Compound; Space group; Case; Theory; Remark; Result
crystalline IrN on amorphous ZrO2; -; -; ML-r2SCAN; a learned potential made the glass; work of separation with slabs frozen at the interface geometry 1.96 J/m²
Lu3MgN5Zr; P3m1, No. 156; V(N) center; ML-DD-RSH-CAM; further charges may be stable; ε(0/−1) − Ev 2.09 eV
Ga0.6Ti0.4O1.7/4H-SiC stack; -; -; ML-r²SCAN with hybrid band edges; "a learned potential made the glass; this method failed a lab check"; conduction band offset (barrier for electrons) 0.00 eV
(100) As2Fe4Sc surface; P4_2/mnm, No. 136; -; ML-r2SCAN; -; work function Φ 3.95 eV
Pt3Sn(111)–tetragonal zirconia-type ZrO2(001) interface; -; -; ML-r²SCAN+rVV10; this method failed a lab check; separation work 0.89 J/m²
(111) NdO4Pa surface; Fd-3m, No. 227; -; ML-r2SCAN; -; specific surface energy 0.89 J/m²
Mg2Bi2Se5; P-3m1; (0001) surface; ML-r²SCAN+rVV10; -; E_vac − E_VBM 6.11 eV
(010) CdHgSSe surface; Cc, No. 9; -; ML-r2SCAN; -; specific surface energy 0.28 J/m²
NaHgAs; Pbca; (001) surface; ML-r2SCAN; -; specific surface energy 0.29 J/m²
Al; P42/mnm; Al migration by the vacancy mechanism, path: the easiest; ML-r²SCAN on a learned potential's paths; -; barrier height for migration 0.53 eV
Zn3(VO4)2; C2/c; (001) surface, from the bulk band edges; ML-r2SCAN; -; E_vac − E_VBM 7.53 eV
KNdO2; P2_1/c, No. 14; -; ML-DD-r²SCANH; 4f levels left out; predicted energy gap 5.90 eV